Machine-learning estimates, not calculations

compound	space group	system	theory	binding energy (positive if they attract) (Fermi level at the valence band's top) [eV]
4H-SiC	P63mc	Cl on C's site next to Sc on Si's site	ML-predicted HSE	1.81
alpha-stannous oxide	P4/nmm	$\mathrm{Si_{Sn}}$–$\mathrm{Mn_{Sn}}$ center	ML-estimated HSE	0.15